# Machine-learning estimates for known or invented materials (not calculations)

compound & symmetry & theory & volume [Å3/atom] \\
\hline
Cr₃Ti₄(PO₄)₆ & P1̄, triclinic & ML-r²SCAN+U & 12 \\